TiZr3Ba4O12 (P4/mmm, #123) by ML-HSE06 hybrid DFT (remark: without LO-TO splitting) => top zone-centre optical mode 803 cm^-1
WIr3 on GaN(000-1) by ML-r2SCAN meta-GGA => interface energy E_int 1.97 J m-2
amorphous SiO2-La2O3-Y2O3-SrO (22.9 mol% La2O3, 10.5 mol% SrO and 7.8 mol% Y2O3, balance SiO2) by ML-r2SCAN meta-GGA (remark: a learned potential made the glass) => formation energy per atom (ΔEf) -3.40 eV/atom
amorphous Hf0.62Mg0.22Al0.16O1.19N0.34 by ML-r2SCAN with HSE06's shift (remark: a learned potential made the glass; this method failed a lab check) => estimated band gap energy by the Tauc method 4.08 eV